Cu2MoAl (space group P-6, #174) was studied in ML-r²SCAN, where its enthalpy of formation equals -0.05 eV per atom.